Learned estimates of DFT results.

(0 1 0) orthorhombic Ca3P4 surface in Fdd2, from the bulk band edges by ML-HSE06 → ionization potential 3.96 eV
Cd3Sn2O7 in Cmc21, (110) surface, from the bulk band edges by ML-r2SCAN → ionization potential 6.98 eV
BaCuYSeS2 in Cmcm, (310) surface, from the bulk band edges by ML-HSE06 → ionization potential 4.62 eV
(1 0 0) orthorhombic C8KNO7Rb7 surface in P212121, from the bulk band edges by ML-r2SCAN → ionization potential 3.63 eV
(3 3 1) cubic Cl6OsTl2 surface in Fm-3m, from the bulk band edges by ML-r2SCAN+rVV10 → ionization potential 5.97 eV
(0 0 1) triclinic S3V surface in P-1, from the bulk band edges by ML-HSE06 → ionization potential 5.62 eV
(1 0 0) monoclinic AlBiS3 surface in P21/m, from the bulk band edges by ML-HSE06 → ionization potential 6.26 eV
(0 0 1) tetragonal Cd4OP2 surface in I4/mmm, from the bulk band edges by ML-HSE06 → ionization potential 4.74 eV
Au2MgO4 in C2/m, (221) surface, from the bulk band edges by ML-r2SCAN → ionization potential 6.83 eV
(0001) rhombohedral KS2Y surface in R-3m, from the bulk band edges by ML-r2SCAN → ionization potential 2.14 eV
(10-11) trigonal AlBaBiMn3O7 surface in P31c, from the bulk band edges by ML-HSE06 → ionization potential 4.76 eV
(11-20) rhombohedral La6O18Sr7Zr surface in R-3, from the bulk band edges by ML-r2SCAN → ionization potential 3.91 eV
(11-20) rhombohedral Ag3BiO3 surface in R3c, from the bulk band edges by ML-r2SCAN → ionization potential 5.14 eV
(1 1 -1) monoclinic GeS4Y2 surface in C2/m, from the bulk band edges by ML-r2SCAN+rVV10 → ionization potential 5.26 eV
Ti3N4 in R-3m, (01-15) surface, from the bulk band edges by ML-HSE06 → ionization potential 5.06 eV
RbNpV2O8 in C2/m, (102) surface, from the bulk band edges by ML-r2SCAN+U → ionization potential 6.88 eV